Properties predicted by machine learning for known or invented materials

When the Pt2Ag(203) surface (space group Pnma, orthorhombic) is calculated with an ML model of the study of adsorption in HSE06+D4 (starting from r2SCAN's structures), the S* adsorption energy ΔE_ads (hybrid DFT, HSE06+D4) is -2.0 eV.
When an amorphous Si0.9Y0.1O1.95 gate dielectric on GaN is calculated with ML-r2SCAN with hybrid band edges (remark: a learned potential made the glass; this method failed a lab check), the conduction-edge offset (Si0.9Y0.1O1.95 minus GaN) is 3.8 eV.
When amorphous 78GeO2·22Nb2O5 is calculated with ML-r2SCAN+rVV10 (remark: a learned potential made the glass), the formation energy is -2.2 eV/atom.
We ran ML-DFT-r2SCAN on the (100) surface of MgIr3P2 (space group C2/m) and found that its work function φ is 4.5 eV.